Estimates from a network trained on simulations

Q: What does ML-r²SCAN give for a Nb3Zr gate electrode on a-Al2O3 (remark: a learned potential made the glass)?
A: The W_sep (unrelaxed) is 3.1 J m-2.

Task: estimate the ML-r²SCAN result for Ca3Au5Zn6 (Pmmn).
Answer: shear modulus 21 GPa